Task: estimate the ML-r2SCAN result for double perovskite MoTiSr2O6 (space group Fm-3m).
Answer: formation energy from the elements -3.05 eV per atom

Q: What does ML-r²SCAN+U give for triclinic Fe2SbO3 (space group P-1)?
A: The formation energy from the elements is -1.29 eV per atom.

Q: What does ML-r2SCAN give for tetragonal CuRh5 (space group P4/mmm)?
A: The formation energy from the elements is 0.04 eV per atom.

Q: What does ML-r2SCAN give for rhombohedral Cu6BaGe12 (space group R-3m)?
A: The formation energy from the elements is 0.00 eV per atom.

Task: estimate the ML-r2SCAN result for ZnGeTeO6 (space group P321).
Answer: formation energy from the elements -1.46 eV per atom

Q: What does ML-r²SCAN+rVV10 give for tetragonal Bi2Cu9Zn3Te22 (space group P-4m2)?
A: The formation energy from the elements is -0.11 eV per atom.

Task: estimate the ML-r2SCAN result for tetragonal WNbTi2Se4O3 (space group I-42m).
Answer: formation energy from the elements -1.74 eV per atom

Q: What does ML-r2SCAN give for orthorhombic Cr2ZnMg3Sr2O12 (space group Cmc2_1)?
A: The formation energy from the elements is -2.51 eV per atom.

Task: estimate the ML-r2SCAN result for cubic Rh2Pd14CuZn5Y2 (space group F-43m).
Answer: formation energy from the elements -0.47 eV per atom

Task: estimate the ML-r2SCAN result for Ga3CoO3 (space group P63/mmc).
Answer: formation energy from the elements -1.33 eV per atom

Q: What does ML-r2SCAN give for orthorhombic GaRhSr2 (space group Amm2)?
A: The formation energy from the elements is -0.44 eV per atom.

Task: estimate the ML-r2SCAN result for UNi4As2 (space group P42/mnm).
Answer: formation energy from the elements -0.51 eV per atom

Task: estimate the ML-r2SCAN result for monoclinic Zn8LiK7O12 (space group C2/c).
Answer: formation energy from the elements -1.60 eV per atom

Task: estimate the ML-r2SCAN result for orthorhombic AuZn4AlBa (space group Cmcm).
Answer: formation energy from the elements -0.25 eV per atom

Q: What does ML-r2SCAN give for FeGaAl2 (space group P4/mmm)?
A: The formation energy from the elements is -0.10 eV per atom.

Task: estimate the ML-r²SCAN+rVV10 result for tetragonal Ga2CuPo4 (space group P-42m).
Answer: formation energy from the elements -0.08 eV per atom

Q: What does ML-r2SCAN give for tetragonal SnTi2H (space group I4/mcm)?
A: The formation energy from the elements is -0.45 eV per atom.

Q: What does ML-r2SCAN give for monoclinic W2Ru9Pd4In3Sc12 (space group C2/m)?
A: The formation energy from the elements is -0.61 eV per atom.

Q: What does ML-r2SCAN give for rhombohedral Pd3Ir4La2Ge (space group R-3m)?
A: The formation energy from the elements is -0.58 eV per atom.

Q: What does ML-r2SCAN give for hexagonal PdCaSi (space group P6_3/mmc)?
A: The formation energy from the elements is -0.75 eV per atom.

Task: estimate the ML-r2SCAN result for rhombohedral Ni3Co3Fe (space group R3m).
Answer: formation energy from the elements -0.03 eV per atom

Q: What does ML-r2SCAN give for monoclinic Ga2Zn4Mg2LiKO10 (space group P2_1)?
A: The formation energy from the elements is -2.06 eV per atom.

Q: What does ML-r²SCAN+rVV10 give for La18MgGa3Ag3Sn2Te21 (space group P4/mmm)?
A: The formation energy from the elements is -1.50 eV per atom.

Q: What does ML-r2SCAN give for monoclinic Sc2Eu3Si3 (space group C2/m)?
A: The formation energy from the elements is -0.63 eV per atom.